According to ML-r2SCAN+rVV10, C₂₄H₁₄F₁₂N₄O₈Sc₂ in P-1, triclinic has a gap to the next-higher conduction band of 0.10 eV.

According to ML-r2SCAN+rVV10, MgGa₂TeS₃ in P1, triclinic has a gap to the next-higher conduction band of 0.41 eV.

According to ML-r2SCAN, RbLiAlF₅ in C2/c, monoclinic has a gap to the next-higher conduction band of 2.28 eV.

At the ML-r2SCAN+rVV10 level, Si₁₈H₁₂Dy₂N₁₄ in P-1, triclinic shows a gap to the next-higher conduction band of 0.24 eV.

At the ML-r2SCAN level, huntite-type HoAl₃(BO₃)₄ shows a gap to the next-higher conduction band of 0.28 eV.

At the ML-r2SCAN+rVV10 level, Cs₂K₂BeAs₂ in R-3m, rhombohedral shows a gap to the next-higher conduction band of 1.26 eV.

According to ML-r2SCAN+rVV10, C₈H₅FO₆ in C2/c, monoclinic has a gap to the next-higher conduction band of 0.02 eV.

At the ML-r2SCAN level, Zr12PtWO28 in I-42m shows a gap to the next-higher conduction band of 0.35 eV.